Wherever a method is named below, the value is a machine-learned estimate of what it would give, not a calculation or measurement. Some random noise has been added.

The estimated r²SCAN+rVV10 value of the work of separation for the Rh(001)-on-SiC(101̄0) (4H type) interface carrying H impurities at 7.5e14 cm⁻² (remark: this method failed its lab check) is 2.1 J/m2.
We report the estimated r²SCAN+rVV10 impurity-modified work of separation for Pt(001) on monoclinic tungsten trioxide-structured WO₃(010) with 9.0e14 atoms/cm² of C where the two meet (remark: this method failed a lab check: a work of adhesion's change between two substrates) as 0.54 J/m2.
The estimated r²SCAN functional places the relaxed interfacial work of separation for NiAl(110) on Co2Si-structured Ni₂Si(210) with Cl at 0.45 monolayer coverage between them (remark: not checked against measurements) at about 0.38 J/m2.
Using estimated r²SCAN+rVV10, we find that the interfacial work of separation (both surfaces relaxed, impurity retained by the one that binds it more strongly) for Cu(111) bonded to rock salt-structured TiN(001) with B impurities at 2.8e14 cm⁻² in between (remark: this method has passed no lab check, and failed one on pairs that react) is 2.7 J/m2.
